Every entry in this file is a machine-learned estimate of what the listed functional would return, not a calculated or measured result. Some random noise has been added.

In the case of the centre in germanium resulting from the capture of one Zr atom in an interstitial position by a single vacancy (remark: all defects neutral), the defect-pair binding energy from surrogate HSE06 is 2.8 eV.
Using surrogate r2SCAN+rVV10, we find that the relaxed work of separation (impurity left on the energetically preferred surface) for the Cu(111)-on-Hf-ended HfB2(0001) (aluminium diboride structure) interface carrying 9.2 atoms/nm² of Si (remark: this method has passed no lab check, and failed one on pairs that react) is 2.86 J/m².
In the case of substitutional Se at the interface between TiAl2 (relaxed from COD 1528043) and Ge(001) (remark: an idealized interface), the bulk-to-interface transfer energy (dopant energy at the best interface site minus that in the semiconductor) from surrogate r2SCAN is -2.6 eV.
Surrogate r2SCAN predicts the dopant segregation energy (best interface site relative to the semiconductor interior, negative if the interface is preferred) for the C interstitial at the YGe (CrB type)/Si(111) interface (remark: an idealized interface) to be -2.11 eV.
For the nearest-neighbour pair of an interstitial Pt atom and an interstitial F atom in cubic BN (remark: all defects neutral), the defect-defect binding energy at the surrogate HSE06 level of theory is 5.6 eV.
At the surrogate r2SCAN+rVV10 level, the relaxed work of separation for Sc(0001) deposited over a sheet density of 8.3e14 Cl atoms per cm² on bixbyite-type In2O3(110) (remark: this method failed a lab check: a work of adhesion's change between two substrates) is 4.25 J/m².
For reference, the surrogate HSE06 association energy (energy released on pairing, with all species neutral) for an interstitial Co atom directly beside N substituting for O in wurtzite ZnO is 2.9 eV.
Surrogate r2SCAN | TaGe2 (CrSi2 type) on Si(110) with a single N atom replacing Si at the interface (remark: an idealized interface) | interface segregation energy (lowest-energy interface site minus semiconductor bulk site) | -3.0 eV
With the surrogate r2SCAN functional, the bulk-to-interface segregation energy for vanadium at an interstitial site at the Si(001) face beneath a layer of amorphous Ba0.8La0.2O1.1 (remark: an idealized interface; a learned potential made the glass) works out to about -1.1 eV.
Density functional theory with surrogate r2SCAN puts the best-site segregation energy (interface minus semiconductor interior) for the Se_Si substitutional defect at the buried interface of Pd5B2 (relaxed from COD 1525620)-covered Si(111) (remark: an idealized interface) at -1.91 eV.
